## In<sub>0.1875</sub>Al<sub>0.125</sub>Ga<sub>0.6875</sub>N/In<sub>0.25</sub>Al<sub>0.125</sub>Ga<sub>0.625</sub>N heterojunction (substrate: GaN(0001))
ML-HSE06 + SOC results
remark: this method failed a lab check
hole barrier from the first layer into the second: -0.05 eV

## InAlSb (81.25% In)/indium antimonide heterojunction (substrate: In<sub>0.5625</sub>Al<sub>0.4375</sub>Sb(001))
ML-HSE06 + SOC results
remark: this method failed a lab check
hole barrier from the first layer into the second: -0.13 eV